Task: estimate the ML-r²SCAN result for TiCu2Al in contact with Ga2AsP(001).
Answer: energy per unit interface area 0.8 J/m^2

Task: estimate the ML-r²SCAN result for MoB in contact with AlGaN2(0001).
Answer: energy per unit interface area 2.2 J/m^2

Task: estimate the ML-r²SCAN result for La3Se4 in contact with Ge(111).
Answer: energy per unit interface area 0.6 J/m^2

Q: What does ML-r²SCAN give for LaPt2 in contact with H-terminated diamond(110)?
A: The energy per unit interface area is 0.2 J/m^2.

Q: What does ML-r²SCAN give for RhTe2 in contact with InAs(110)?
A: The energy per unit interface area is 0.5 J/m^2.

Task: estimate the ML-r²SCAN result for Ti3Ir in contact with AlGaAs2(110).
Answer: energy per unit interface area 0.3 J/m^2

Q: What does ML-r²SCAN give for V3Sb in contact with ZnO(10-10)?
A: The energy per unit interface area is 0.5 J/m^2.

Q: What does ML-r²SCAN give for CaSi in contact with AlP(001)?
A: The energy per unit interface area is 0.0 J/m^2.

Task: estimate the ML-r²SCAN result for ScPd3 in contact with Ga2AsSb(110).
Answer: energy per unit interface area 0.3 J/m^2

Q: What does ML-r²SCAN give for ScNi on AlGaSb2(110)?
A: The energy per unit interface area is -0.1 J/m^2.

Task: estimate the ML-r²SCAN result for TiPt3 in contact with 6H-SiC(0001).
Answer: energy per unit interface area 1.0 J/m^2

Q: What does ML-r²SCAN give for ScGa in contact with InGaAs2(001)?
A: The energy per unit interface area is -0.5 J/m^2.

Q: What does ML-r²SCAN give for YGe in contact with Ga2AsSb(001)?
A: The energy per unit interface area is -0.3 J/m^2.

Q: What does ML-r²SCAN give for TiAl2 in contact with Ga2AsSb(001)?
A: The energy per unit interface area is 0.9 J/m^2.

Task: estimate the ML-r²SCAN result for ZrNi2Si2 in contact with F-terminated diamond(001).
Answer: energy per unit interface area -2.2 J/m^2

Task: estimate the ML-r²SCAN result for HfB2 in contact with O-terminated diamond(001).
Answer: energy per unit interface area -3.6 J/m^2